Values estimated by a neural network for real and hypothetical materials (not simulated directly).

Compound	Space group	Method	Mean electron mass [electron masses]
As1 Cu1 In2 S3 Tl2	P2_1/c, #14	ML-HSE06 with spin-orbit coupling where it matters, over all directions	0.31
Sr3Al3As5 (strontium aluminum arsenide)	P-1, #2	ML-r²SCAN	0.76
Ca1 Se3 Te1 Zn3	Pmma, #51	ML-r2SCAN+rVV10	0.207
BaSbPS3	Cmcm	ML-r²SCAN	0.46
Y2ScInO6 (yttrium scandium indium oxide)	R-3, #148	ML-r2SCAN+rVV10	0.58
Sr5Sn2Se2 (strontium tin selenide)	Cmce, #64	ML-r2SCAN+rVV10	0.77
H1 La6 Na1 O11 Pd2	I4mm, #107	ML-r²SCAN	0.88
Li5Cu3Ti3GeO12	P-1	ML-r²SCAN	2.47